Estimates from a network trained on simulations for possibly hypothetical materials (not simulated directly):

Task: estimate the ML-r2SCAN+rVV10 result for tellurium disulfide (TeS$_{2}$) (C2).
Answer: vibrational contribution to the free energy at 298 K -28 meV atom⁻¹

Q: What does ML-r²SCAN give for Y$_{10}$ZrAs$_{5}$N$_{6}$ (P$\bar{3}$m1)?
A: The interband part of Im ε(ω) at a photon energy of 2 eV is 6.57.

Task: estimate the ML-r²SCAN result for ZnIn$_{6}$Bi (Amm2).
Answer: interband part of Im ε(ω) at a photon energy of 0.75 eV 120

Task: estimate the ML-r2SCAN with HSE06 band edges result for an oxygen substitutional on phosphorus in GaAl$_{3}$P$_{4}$ (P$\bar{4}$3m) (in the growth environment that most promotes this defect) (remark: further charges may be stable).
Answer: formation energy at the VBM for charge state 0 2.99 eV

Task: estimate the ML-r²SCAN result for Mn$_{14}$GeMo$_{2}$C$_{3}$ (P$\bar{3}$m1).
Answer: opaque-surface solar absorptance α$_{sol}$ 43.3 %

Task: estimate the ML-r²SCAN result for CaPdSi (P-6m2).
Answer: wavelength of the dip in reflectivity 619 nm

Q: What does ML-r²SCAN give for HfSn$_{3}$O$_{8}$ (I$\bar{4}$2m)?
A: The total infrared absorption intensity is 10015 km/mol.

Q: What does ML-r²SCAN give for Ca$_{2}$La$_{3}$SnBO$_{10}$ (P$\bar{1}$)?
A: The vibrational zero-point energy is 65.2 meV atom⁻¹.

Q: What does ML-r²SCAN give for Ni12Ag3Pd5Au4 (R3m)?
A: The 13 component of the elastic stiffness tensor in Voigt notation is 112 GPa.

Task: estimate the ML-r2SCAN+rVV10 shifted to the HSE06 gap result for Ca(HSO$_{4}$)$_{2}$ (P$\bar{1}$).
Answer: α$_{direct}$ at λ = 589 nm 0.0 per μm

Task: estimate the ML-r2SCAN+rVV10 result for HgZn4Te5 (Cmc21).
Answer: tensile modulus 57 GPa

Task: estimate the ML-r2SCAN+rVV10 with HSE06 band edges result for a FeCo (110) [Pm$\bar{3}$m] contact to AlAs (110) [F$\bar{4}$3m] (remark: this method failed a lab check).
Answer: Schottky barrier to the valence band 1.39 eV

Q: What does ML-r²SCAN give for Ca$_{2}$RuGe$_{2}$ (P4/mbm)?
A: The interband part of Im ε(ω) at a photon energy of 1.25 eV is 18.1.

Q: What does ML-r2SCAN shifted to the HSE06 gap give for Ba3Br2Cl4 (I4/mmm)?
A: The photon energy at which the direct absorption coefficient reaches 1 μm⁻¹ is 6.39 eV.

Task: estimate the ML-r2SCAN+U result for Rb$_{4}$CoHf$_{2}$O$_{7}$ (P$\bar{1}$).
Answer: E(VB) − E(VB−1) in the spin channel of the valence-band maximum 0.031 eV

Task: estimate the ML-r²SCAN result for PbRuO4 (P21/c).
Answer: energy offset of the next same-spin conduction band 0.02 eV

Task: estimate the ML-r2SCAN+rVV10 result for Cs$_{2}$MgSnTe$_{4}$ (I$\bar{4}$2m).
Answer: estimated minimum vertical band gap in the presence of SOC 1.56 eV

Q: What does ML-r2SCAN + spin-orbit coupling give for Se$_{2}$O$_{3}$F$_{3}$ (R$\bar{3}$)?
A: The conduction-band spin splitting Δ$_{c}$ is 0.0 meV.

Q: What does ML-r²SCAN give for ZnGa4As4S (R3m)?
A: The vibrational zero-point energy is 34.3 meV atom⁻¹.

Task: estimate the ML-r²SCAN result for CaRh$_{3}$BAs (Cmcm).
Answer: interband part of Im ε(ω) at a photon energy of 0.75 eV 27.2

Task: estimate the ML-r²SCAN result for Ba$_{2}$Sb$_{2}$O$_{7}$ (Fd$\bar{3}$m).
Answer: average volume per atom 14.6 A^3/atom

Q: What does ML-r²SCAN give for Cd$_{8}$Sn$_{4}$Ge$_{3}$SiP$_{16}$ (I$\bar{4}$) (at a temperature of 300 K)?
A: The frequency at 50% cumulative lattice thermal conductivity is 31.7 cm-1.

Q: What does ML-r2SCAN+U give for alluaudite-type NaMn$_{3}$(HPO$_{4}$)$_{2}$(PO$_{4}$)?
A: The energy offset of the next same-spin conduction band is 0.87 eV.

Task: estimate the ML-r²SCAN result for Ba4LaAu5 (P4/mmm).
Answer: reflectance (λ = 550 nm) 42.9 %